1. rhombohedral Co2ZrNbO6 (space group R3): ML-DFT-r2SCAN formation energy -2.4 eV per atom
2. orthorhombic Mg3Ga2Sb2 (space group Immm): ML-DFT-r2SCAN formation energy -0.2 eV per atom
3. TaSi2 on SiGe(001): ML-r²SCAN with HSE06 band edges (remark: this method failed a lab check) electron barrier 0.7 eV
4. film of hexagonal WN(10-10) on hexagonal CuScO2(10-10): ML-r²SCAN+rVV10 (remark: this method failed a lab check) work of separation 1.3 J/m²